Machine-learning estimates, not calculations

Cu2O [#224], complex formed by Cl incorporated on the O sublattice and Sc incorporated on the Cu sublattice by estimated hybrid DFT (HSE06) → binding energy (positive if they attract) (Cl_O(-1) + Sc_Cu(+1) → Cl_O–Sc_Cu(0)) 0.83 eV
2H-WSe2, complex formed by Be incorporated on the W sublattice and a Cu interstitial by estimated hybrid DFT (HSE06) → binding energy (positive if they attract) (Be_W(-3) + Cu_i(0) → Be_W–Cu_i(-3)) 1.58 eV
4H-SiC [#186], complex formed by Ag incorporated on the C sublattice and a Cu interstitial by surrogate hybrid DFT (HSE06) → binding energy (positive if they attract) (Fermi level at mid-gap) 1.43 eV
alpha-SnO [P4/nmm], Ta on Sn's site next to Zn on Sn's site by ML-estimated hybrid DFT (HSE06) → binding energy (positive if they attract) (between neutral defects) 0.63 eV
h-BN [#194], complex formed by Fe incorporated on the B sublattice and P incorporated on the N sublattice by surrogate hybrid DFT (HSE06) → binding energy (positive if they attract) (Fermi level at the valence band's top) 2.19 eV
m-HfO2, complex formed by C incorporated on the O sublattice and W incorporated on the Hf sublattice by ML-hybrid DFT (HSE06) → binding energy (positive if they attract) (Fermi level at the conduction band's bottom) -0.35 eV
rutile (TiO2), complex formed by Se incorporated on the O sublattice and a H interstitial by estimated hybrid DFT (HSE06) → binding energy (positive if they attract) (Se_O(0) + H_i(+1) → Se_O–H_i(+1)) 0.07 eV
C [Fd-3m], Pd on C's site next to interstitial Na by estimated hybrid DFT (HSE06) → binding energy (positive if they attract) (between neutral defects) 4.47 eV